| Formula | Symmetry | Functional | Result |
|---|---|---|---|
| MnNb$_2$AlAu$_2$ | No. 79 | ML-r²SCAN, quasi-harmonic to first order | mean linear thermal expansion at 300 K by r2SCAN 9.8 10⁻⁶/K |
| Y3RuO6 | R-3 | ML-r²SCAN, quasi-harmonic to first order | mean linear thermal expansion at 300 K by r2SCAN 7.5 10⁻⁶/K |
| Pb$_2$La$_2$O$_7$ | No. 227 | ML-r²SCAN, quasi-harmonic to first order | mean linear thermal expansion at 300 K by r2SCAN 8.7 10⁻⁶/K |
| Ga7Ni5Bi2 | Pa-3 | ML-r²SCAN, quasi-harmonic to first order | mean linear thermal expansion at 300 K by r2SCAN 14.9 10⁻⁶/K |
| TmCuC$_2$ | No. 38 | ML-r²SCAN, quasi-harmonic to first order | mean linear thermal expansion at 300 K by r2SCAN 8.8 10⁻⁶/K |
| Ca$_2$CuIn$_8$ | No. 123 | ML-r²SCAN, quasi-harmonic to first order | mean linear thermal expansion at 300 K by r2SCAN 20.7 10⁻⁶/K |
| Cs$_2$Ba$_2$Ti$_2$O$_7$ | No. 174 | ML-r²SCAN, quasi-harmonic to first order | mean linear thermal expansion at 300 K by r2SCAN 14.1 10⁻⁶/K |
| Ba$_4$SrCa$_3$Mg$_4$Sb$_4$As$_4$ | No. 36 | ML-r²SCAN+rVV10, quasi-harmonic to first order | mean linear thermal expansion at 300 K by r2SCAN 13.4 10⁻⁶/K |
| VCo$_4$Al$_3$ | No. 11 | ML-r²SCAN, quasi-harmonic to first order | mean linear thermal expansion at 300 K by r2SCAN 9.1 10⁻⁶/K |
| Ta$_4$Si | No. 12 | ML-r²SCAN, quasi-harmonic to first order | mean linear thermal expansion at 300 K by r2SCAN 6.0 10⁻⁶/K |
| La$_2$Ni$_4$GaSi$_3$ | No. 115 | ML-DFT (r2SCAN) | mean linear thermal expansion at 300 K 11.5 ppm/K |
| Y7CuB2Pd6 | Amm2 | ML-DFT (r2SCAN) | mean linear thermal expansion at 300 K 11.6 ppm/K |
| La$_4$CBi$_2$ | No. 5 | ML-DFT (r2SCAN) | mean linear thermal expansion at 300 K 11.5 ppm/K |
| La3NiPt | R3 | ML-r²SCAN, quasi-harmonic to first order | mean linear thermal expansion at 300 K by r2SCAN 10.2 10⁻⁶/K |
| Ga4Co6Tb | P-6m2 | ML-r²SCAN, quasi-harmonic to first order | mean linear thermal expansion at 300 K by r2SCAN 13.0 10⁻⁶/K |
| YZr$_4$Te$_8$ | No. 12 | ML-r²SCAN, quasi-harmonic to first order | mean linear thermal expansion at 300 K by r2SCAN 12.3 10⁻⁶/K |
| Zr$_2$Ir | No. 62 | ML-DFT (r2SCAN) | mean linear thermal expansion at 300 K 7.6 ppm/K |
| TaW2Pd | P4/nmm | ML-r²SCAN, quasi-harmonic to first order | mean linear thermal expansion at 300 K by r2SCAN 5.9 10⁻⁶/K |
| Ni$_2$MgGe$_2$ | No. 164 | ML-r²SCAN, quasi-harmonic to first order | mean linear thermal expansion at 300 K by r2SCAN 14.3 10⁻⁶/K |
| CaLaFe$_2$CN | No. 5 | ML-r²SCAN, quasi-harmonic to first order | mean linear thermal expansion at 300 K by r2SCAN 7.8 10⁻⁶/K |
| Ca$_2$Sn$_2$O$_5$Cl$_2$ | No. 139 | ML-r²SCAN, quasi-harmonic to first order | mean linear thermal expansion at 300 K by r2SCAN 11.8 10⁻⁶/K |
| Ga$_2$RuOS$_2$ | No. 57 | ML-DFT (r2SCAN) | mean linear thermal expansion at 300 K 7.2 ppm/K |
| Cu3Zr | P21/m | ML-DFT (r2SCAN) | mean linear thermal expansion at 300 K 13.1 ppm/K |
| La$_2$InN | No. 63 | ML-DFT (r2SCAN) | mean linear thermal expansion at 300 K 11.6 ppm/K |